{"formula": "rhombohedral Sb2(PO4)3", "sg": "R-3", "xc": "ML-r2SCAN+U and HSE06", "ε_s": 8}
{"formula": "orthorhombic La2O3", "sg": "Pnma", "xc": "ML-r2SCAN meta-GGA", "ε_s": 34}
{"formula": "LiGaAlSbO6", "sg": "Pna21", "xc": "ML-r2SCAN meta-GGA", "ε_s": 11}
{"formula": "rhombohedral Cd3GaAl6PO12", "sg": "R3m", "xc": "ML-r2SCAN meta-GGA", "ε_s": 9}
{"formula": "orthorhombic MnGaGeO5", "sg": "Pnnm", "xc": "ML-r2SCAN+U and HSE06", "ε_s": 8}
{"formula": "orthorhombic CuAsPH4O6", "sg": "C222_1", "xc": "ML-r2SCANh", "ε_s": 5.9}
{"formula": "rhombohedral Li4BaBi2", "sg": "R-3m", "xc": "ML-r2SCAN and r2SCAN+rVV10", "ε_s": 18}
{"formula": "cubic Zn15SnS16", "sg": "I-43m", "xc": "ML-r2SCAN and r2SCAN+rVV10", "ε_s": 10}
{"formula": "rhombohedral CoTiO3", "sg": "R3c", "xc": "ML-r2SCAN meta-GGA", "ε_s": 27}
{"formula": "orthorhombic Gd4Se3SBr4O12", "sg": "Pnma", "xc": "ML-r2SCAN and HSE06", "ε_s": 9}
{"formula": "rhombohedral CuBrCl2", "sg": "R-3m", "xc": "ML-HSEsol", "ε_s": 12}
{"formula": "La2Ti2O5Se2", "sg": "I4/mmm", "xc": "ML-r2SCAN meta-GGA", "ε_s": 48}